According to ML-r²SCAN+rVV10, BeS(111)B [F-43m] deposited on BiSe2(100) [C2/m] (remark: this method failed a lab check) has a separation work of 0.73 J/m².
According to ML-r2SCAN, amorphous Si71Ti29 oxynitride with 32% N (remark: a learned potential made the glass) has a formation energy E_f of -2.27 eV/atom.
At the ML model of the study of adsorption in HSE06 (starting from r²SCAN's structures) level, a Ni4Ge3Te5(010) slab (No. 29) shows an energy of sulfur adsorption with the Heyd–Scuseria–Ernzerhof (HSE06) functional of 0.47 eV.
According to ML-r2SCAN, the indium gallium nitride InGa3N4 (No. 8) (remark: without LO-TO splitting) has a highest Γ-point phonon frequency of 678 1/cm.
At the ML-r²SCAN+U and HSE06 level, MgCoGeO4 (Imma) shows a high-frequency relative permittivity of 3.54.
According to ML-r²SCAN+rVV10, Li10H14N4S2 (No. 14) has a me* of 0.59 mₑ.
At the ML model of a dielectric-dependent hybrid + SOC level, the PbSnO3/LaxBi1−xScO3 (x = 0.5) interface, coherently strained to (001)-oriented SrSnO3 (remark: this method failed a lab check) shows a conduction band discontinuity ΔEc (positive if higher in La0.5Bi0.5ScO3) of 0.89 eV.
At the ML-r²SCAN and r²SCAN+rVV10 level, the yttrium silver scandium sulfide YAg2ScS4 (No. 10) shows a high-frequency relative permittivity of 7.29.